formula & method & remark & threshold voltage shift ΔV$_{th}$ [V] \\
\hline
amorphous SiO$_{2}$/HfO$_{2}$ interface modified by an oxide layer of 75 at.% Pb and 25 at.% P on a cation basis & ML-DFT-r2SCAN & a learned potential made the glass; this method failed a lab check; the HfO2 is largely crystalline & -0.856 \\
amorphous SiO$_{2}$/HfO$_{2}$ interface modified by an oxide layer of 75 at.% Pm and 25 at.% B on a cation basis & ML-DFT-r2SCAN & a learned potential made the glass; this method failed a lab check; the HfO2 is largely crystalline & -0.450 \\
amorphous SiO$_{2}$/HfO$_{2}$ interface modified by an oxide layer of 75 at.% Y and 25 at.% P on a cation basis & ML-DFT-r2SCAN & a learned potential made the glass; this method failed a lab check; the HfO2 is largely crystalline & -0.345 \\
amorphous SiO2/HfO2 with an oxide layer of 50% Tm and 50% Nd & ML-DFT-r2SCAN & a learned potential made the glass; this method failed a lab check; the HfO2 is largely crystalline & -0.425 \\
amorphous SiO2/HfO2 with an oxide layer of 75% Ga and 25% Bi & ML-DFT-r2SCAN & a learned potential made the glass; this method failed a lab check; the HfO2 is largely crystalline & -0.164 \\
amorphous SiO$_{2}$/HfO$_{2}$ interface modified by an oxide layer of 75 at.% Li and 25 at.% P on a cation basis & ML-DFT-r2SCAN & a learned potential made the glass; this method failed a lab check; the HfO2 is largely crystalline & -0.783 \\
amorphous SiO$_{2}$/HfO$_{2}$ interface modified by an oxide layer of 75 at.% Po and 25 at.% V on a cation basis & ML-DFT-r2SCAN & a learned potential made the glass; this method failed a lab check; the HfO2 is largely crystalline & -0.856 \\
(Nb,W)O$_{x}$-inserted amorphous SiO$_{2}$/HfO$_{2}$ at a cation dose of 10.9×10¹⁴ cm⁻² (50% Nb, 50% W) & ML-DFT-r2SCAN & a learned potential made the glass; this method failed a lab check; the HfO2 is largely crystalline & -0.215 \\
amorphous SiO2/HfO2 with an oxide layer of 75% Ge and 25% Sr & ML-DFT-r2SCAN & a learned potential made the glass; this method failed a lab check; the HfO2 is largely crystalline & -0.407 \\
amorphous SiO$_{2}$/HfO$_{2}$ interface modified by an oxide layer of 75 at.% Ba and 25 at.% Nd on a cation basis & ML-DFT-r2SCAN & a learned potential made the glass; this method failed a lab check; the HfO2 is largely crystalline & -1.200 \\
amorphous SiO2/HfO2 with an oxide layer of 50% Tc and 50% Tl & ML-DFT-r2SCAN & a learned potential made the glass; this method failed a lab check; the HfO2 is largely crystalline & -0.777 \\
amorphous SiO$_{2}$/HfO$_{2}$ interface modified by an oxide layer of 75 at.% Al and 25 at.% Ba on a cation basis & ML-DFT-r2SCAN & a learned potential made the glass; this method failed a lab check; the HfO2 is largely crystalline & -0.402 \\
(P,In)O$_{x}$-inserted amorphous SiO$_{2}$/HfO$_{2}$ at a cation dose of 3.6×10¹⁴ cm⁻² (50% P, 50% In) & ML-DFT-r2SCAN & a learned potential made the glass; this method failed a lab check; the HfO2 is largely crystalline & -0.263 \\
amorphous SiO$_{2}$/HfO$_{2}$ interface modified by an oxide layer of 75 at.% W and 25 at.% Sc on a cation basis & ML-DFT-r2SCAN & a learned potential made the glass; this method failed a lab check; the HfO2 is largely crystalline & -0.156 \\
(Ag,Sr)O$_{x}$-inserted amorphous SiO$_{2}$/HfO$_{2}$ at a cation dose of 10.9×10¹⁴ cm⁻² (50% Ag, 50% Sr) & ML-DFT-r2SCAN & a learned potential made the glass; this method failed a lab check; the HfO2 is largely crystalline & -1.169 \\
amorphous SiO$_{2}$/HfO$_{2}$ interface modified by an oxide layer of 75 at.% Zr and 25 at.% Al on a cation basis & ML-DFT-r2SCAN & a learned potential made the glass; this method failed a lab check; the HfO2 is largely crystalline & -0.028 \\
amorphous SiO$_{2}$/HfO$_{2}$ interface modified by an oxide layer of 50 at.% C and 50 at.% Ca on a cation basis & ML-DFT-r2SCAN & a learned potential made the glass; this method failed a lab check; the HfO2 is largely crystalline & -0.766 \\
amorphous SiO$_{2}$/HfO$_{2}$ interface modified by an oxide layer of 75 at.% Gd and 25 at.% Sc on a cation basis & ML-DFT-r2SCAN & a learned potential made the glass; this method failed a lab check; the HfO2 is largely crystalline & -0.380 \\
amorphous SiO$_{2}$/HfO$_{2}$ interface modified by an oxide layer of 75 at.% V and 25 at.% Rb on a cation basis & ML-DFT-r2SCAN & a learned potential made the glass; this method failed a lab check; the HfO2 is largely crystalline & -0.885 \\
amorphous SiO2/HfO2 with an oxide layer of 75% B and 25% Sc & ML-DFT-r2SCAN & a learned potential made the glass; this method failed a lab check; the HfO2 is largely crystalline & -0.187 \\
amorphous SiO$_{2}$/HfO$_{2}$ interface modified by an oxide layer of 75 at.% Nb and 25 at.% Eu on a cation basis & ML-DFT-r2SCAN & a learned potential made the glass; this method failed a lab check; the HfO2 is largely crystalline & -0.209 \\
amorphous SiO2/HfO2 with an oxide layer of 75% Ho and 25% C & ML-DFT-r2SCAN & a learned potential made the glass; this method failed a lab check; the HfO2 is largely crystalline & -0.350 \\
(Lu,Ti)O$_{x}$-inserted amorphous SiO$_{2}$/HfO$_{2}$ at a cation dose of 3.6×10¹⁴ cm⁻² (50% Lu, 50% Ti) & ML-DFT-r2SCAN & a learned potential made the glass; this method failed a lab check; the HfO2 is largely crystalline & -0.091 \\
(Gd,Lu)O$_{x}$-inserted amorphous SiO$_{2}$/HfO$_{2}$ at a cation dose of 10.9×10¹⁴ cm⁻² (50% Gd, 50% Lu) & ML-DFT-r2SCAN & a learned potential made the glass; this method failed a lab check; the HfO2 is largely crystalline & -0.345 \\